ML-r2SCAN+rVV10 gives amorphous Al54Y26Hf20 oxide (remark: a learned potential made the glass) an energy of formation of -3.5 eV atom⁻¹.

ML-r2SCAN+rVV10 gives a-(TeO2)0.68(ZrO2)0.14(SiO2)0.13(MgO)0.05 (remark: a learned potential made the glass) an energy of formation of -1.7 eV atom⁻¹.

ML-r2SCAN+rVV10 gives a-As7Te66S27 (at.%) (remark: a learned potential made the glass) an energy of formation of 0.1 eV atom⁻¹.

ML-r2SCAN+rVV10 gives a-Sn11As45Te44 (at.%) (remark: a learned potential made the glass) an energy of formation of 0.1 eV atom⁻¹.

ML-r2SCAN+rVV10 gives a-(SiO2)0.75(GeO2)0.208(La2O3)0.042 (remark: a learned potential made the glass) an energy of formation of -2.8 eV atom⁻¹.

ML-r2SCAN+rVV10 gives a-(Lu2O3)0.227(TiO2)0.393(ZrO2)0.38 (remark: a learned potential made the glass) an energy of formation of -3.6 eV atom⁻¹.

ML-r2SCAN meta-GGA predicts that amorphous Al93Zr7 (remark: a learned potential made the glass) has an energy of formation of 0.0 eV atom⁻¹.

ML-r2SCAN+rVV10 predicts that amorphous Ta53Ti34N13 oxide (remark: a learned potential made the glass) has an energy of formation of -3.0 eV atom⁻¹.

ML-r2SCAN+rVV10 gives a-(In2O3)0.316(SiO2)0.434(SnO2)0.25 (remark: a learned potential made the glass) an energy of formation of -2.2 eV atom⁻¹.

ML-r2SCAN+rVV10 predicts that a-(Ga2O3)0.7(Ta2O5)0.3 (remark: a learned potential made the glass) has an energy of formation of -2.4 eV atom⁻¹.

ML-r2SCAN+rVV10 predicts that a-Ga2O3–In2O3–SnO2 (39.2 mol% Ga2O3, 27.5 mol% In2O3, 33.3 mol% SnO2) (remark: a learned potential made the glass) has an energy of formation of -1.9 eV atom⁻¹.

ML-r2SCAN+rVV10 gives a-(SiO2)0.907(Al2O3)0.049(B2O3)0.044 (remark: a learned potential made the glass) an energy of formation of -2.9 eV atom⁻¹.

ML-r2SCAN+rVV10 gives a-(SiO2)0.475(HfO2)0.395(Al2O3)0.13 (remark: a learned potential made the glass) an energy of formation of -3.2 eV atom⁻¹.

ML-r2SCAN+rVV10 predicts that a-(Al2O3)0.435(ZrO2)0.473(Nb2O5)0.092 (remark: a learned potential made the glass) has an energy of formation of -3.3 eV atom⁻¹.

ML-r2SCAN+rVV10 predicts that a-Si18As25Te57 (at.%) (remark: a learned potential made the glass) has an energy of formation of 0.1 eV atom⁻¹.

ML-r2SCAN+rVV10 predicts that a-(ZrO2)0.434(Li2O)0.205(BaO)0.361 (remark: a learned potential made the glass) has an energy of formation of -3.2 eV atom⁻¹.